ML estimates for real and hypothetical materials (not simulated directly):

amorphous Sn36S36Te28
functional: ML-r2SCAN+rVV10
remark: a learned potential made the glass
Young's modulus of elasticity: 24.6 GPa

amorphous P33Si26N33Sb8 at 2.179 g/cm³
functional: ML-r2SCAN+rVV10
remark: a learned potential made the glass
Young's modulus of elasticity: 92 GPa

glassy SiO2-Al2O3-ZrO2-Na2O (molar ratio 73.6:10.3:11.5:4.6)
functional: ML-r2SCAN+rVV10
remark: a learned potential made the glass
Young's modulus of elasticity: 70 GPa

amorphous Zr47Hf39Sn14 oxide
functional: ML-r2SCAN+rVV10
remark: a learned potential made the glass
Young's modulus of elasticity: 140 GPa

glassy Hf50S24Te19In7
functional: ML-r2SCAN+rVV10
remark: a learned potential made the glass
Young's modulus of elasticity: 79 GPa

glassy Al2O3-B2O3-Ta2O5 (molar ratio 60:37:3)
functional: ML-r2SCAN+rVV10
remark: a learned potential made the glass
Young's modulus of elasticity: 110 GPa

melt-quenched amorphous Mo80B8W8Ni4
functional: ML-r2SCAN
remark: a learned potential made the glass; the modulus is about 15% above a fully relaxed glass's
Young's modulus of elasticity: 184 GPa

amorphous In70Sn21Si9 oxide
functional: ML-r2SCAN+rVV10
remark: a learned potential made the glass
Young's modulus of elasticity: 107 GPa

glassy MgO-Nb2O5-SiO2 (molar ratio 67:11.7:21.2)
functional: ML-r2SCAN+rVV10
remark: a learned potential made the glass
Young's modulus of elasticity: 107 GPa

amorphous Al63Hf26Ba11 oxide
functional: ML-r2SCAN+rVV10
remark: a learned potential made the glass
Young's modulus of elasticity: 122 GPa

melt-quenched amorphous Fe91P5Ga4
functional: ML-r2SCAN
remark: a learned potential made the glass; the modulus is about 15% above a fully relaxed glass's
Young's modulus of elasticity: 142 GPa

glassy HfO2-MgO-La2O3 (molar ratio 69.1:24.5:6.4)
functional: ML-r2SCAN+rVV10
remark: a learned potential made the glass
Young's modulus of elasticity: 133 GPa